Estimated by a model fitted to DFT

{"formula": "P63/m Nb3Se4(10-10) on P4132 Ta3Al2C(100)", "xc": "ML-r2SCAN+rVV10", "work of separation W_sep [J/m^2]": 2.3}
{"formula": "Ag (110)/HfIr3 (100)", "xc": "ML-r2SCAN+rVV10", "work of separation W_sep [J/m^2]": 3.4}
{"formula": "hexagonal La (0001)/LaH2 (110)", "xc": "ML-r2SCAN+rVV10", "work of separation W_sep [J/m^2]": 1.5}
{"formula": "I4/mmm Mn2Au(110) on I4/mcm Hf2Ge(112)", "xc": "ML-r2SCAN+rVV10", "work of separation W_sep [J/m^2]": 2.9}
{"formula": "NiSb (10-11)/LaAsTe (001)", "xc": "ML-r2SCAN+rVV10", "remark": "this method failed a lab check: work of separation", "work of separation W_sep [J/m^2]": 1.4}
{"formula": "Na (110)/Tl (10-11)", "xc": "ML-r2SCAN+rVV10", "work of separation W_sep [J/m^2]": 0.8}
{"formula": "CdTe (110)/AgCl (100)", "xc": "ML-r2SCAN+rVV10", "work of separation W_sep [J/m^2]": 0.4}
{"formula": "P6/mmm YbSi2(10-11) on Fm-3m Ir(111)", "xc": "ML-r2SCAN+rVV10", "work of separation W_sep [J/m^2]": 3.8}
{"formula": "cubic ZnS (110)/Ba2ZrO4 (001)", "xc": "ML-r2SCAN+rVV10", "work of separation W_sep [J/m^2]": 0.5}
{"formula": "Nb5Se4 (100)/LaPb3 (110)", "xc": "ML-r2SCAN+rVV10", "work of separation W_sep [J/m^2]": 0.9}
{"formula": "TiIr3 (111)/LiTl (110)", "xc": "ML-r2SCAN+rVV10", "work of separation W_sep [J/m^2]": 2.9}
{"formula": "Al (111)/Hf3Ge2 (100)", "xc": "ML-r2SCAN+rVV10", "work of separation W_sep [J/m^2]": 2.8}
{"formula": "R-3m SrSn2As2(0001) on Pnma PtSi(101)", "xc": "ML-r2SCAN+rVV10", "work of separation W_sep [J/m^2]": 1.4}
{"formula": "V6Si5 (011)/KAuO2 (011)", "xc": "ML-r2SCAN+rVV10", "remark": "this method failed a lab check: work of separation", "work of separation W_sep [J/m^2]": 3.1}
{"formula": "Cd (0001)/Hf5Al3N (0001)", "xc": "ML-r2SCAN+rVV10", "work of separation W_sep [J/m^2]": 2.2}
{"formula": "ZnSb (100)/Si2N2O (110)", "xc": "ML-r2SCAN+rVV10", "work of separation W_sep [J/m^2]": 0.9}